Estimates for ideal, clean interfaces

According to surrogate r2SCAN+rVV10, Ni (111) (Fm-3m)/MgPSe3 (0001) (R-3) (remark: this method failed a lab check: work of separation) has a work per unit area to separate the interface into two free surfaces of 1.4 J/m². At the surrogate r2SCAN+rVV10 level, the TaB (111)/Hf (0001) interface (remark: this method has passed no lab check, and failed one on pairs that react) shows a reversible work per unit area to separate the interface into two free surfaces of 4.9 J/m². At the surrogate r2SCAN+rVV10 level, Mo3Si (100) (Pm-3n)/TiRe (100) (Pm-3m) shows a work per unit area to separate the interface into two free surfaces of 6 J/m². At the surrogate r2SCAN+rVV10 level, HgCdO2 (100) (C2/m)/CdZnTe2 (100) (P-4m2) [zincblende (110)] shows a work per unit area to separate the interface into two free surfaces of 0.8 J/m². At the surrogate r2SCAN+rVV10 level, R-3 ZnPtF6(01-12) on R-3 ZnSnF6(01-12) shows a work per unit area to separate the interface into two free surfaces of 1 J/m². According to surrogate r2SCAN+rVV10, Im-3m Ta(111) on P63/mmc Tc(10-10) has a work per unit area to separate the interface into two free surfaces of 5.2 J/m². At the surrogate r2SCAN+rVV10 level, ScGe (010) (Cmcm)/FePt (101) (P4/mmm) shows a work per unit area to separate the interface into two free surfaces of 2.7 J/m². According to surrogate r2SCAN+rVV10, Mo2GaC (10-10) (P6_3/mmc)/K2Se (110) (Fm-3m) (remark: this method failed a lab check: work of separation) has a work per unit area to separate the interface into two free surfaces of 0.7 J/m². According to surrogate r2SCAN+rVV10, VH2 (111) (Fm-3m)/Ti2O3 (0001) (R-3c) has a work per unit area to separate the interface into two free surfaces of 1.8 J/m². According to surrogate r2SCAN+rVV10, TiRu (111) (Pm-3m)/Nb3Te4 (10-10) (P6_3/m) has a work per unit area to separate the interface into two free surfaces of 3 J/m². At the surrogate r2SCAN+rVV10 level, CuGaSe2 (110) (I-42d)/CsPbCl3 (110) (Pm-3m) shows a work per unit area to separate the interface into two free surfaces of 0.4 J/m². At the surrogate r2SCAN+rVV10 level, TaAs (103) (I4_1md)/GeF2 (100) (P2_12_12_1) (remark: this method failed a lab check: work of separation) shows a work per unit area to separate the interface into two free surfaces of 0.7 J/m². At the surrogate r2SCAN+rVV10 level, C (110) (Fd-3m)/RbNdSe2 (10-14) (R-3m) shows a work per unit area to separate the interface into two free surfaces of 0.8 J/m². At the surrogate r2SCAN+rVV10 level, LaSn3 (100) (Pm-3m)/SrN2O6 (100) (Pa-3) (remark: this method failed a lab check: work of separation) shows a work per unit area to separate the interface into two free surfaces of 0.9 J/m². According to surrogate r2SCAN+rVV10, R-3m KErS2(0001) on Fd-3m Ge(111) has a work per unit area to separate the interface into two free surfaces of 0.4 J/m². At the surrogate r2SCAN+rVV10 level, Ba2ZnN2 (001) (I4/mmm)/PbTe (100) (Fm-3m) shows a work per unit area to separate the interface into two free surfaces of 0.6 J/m².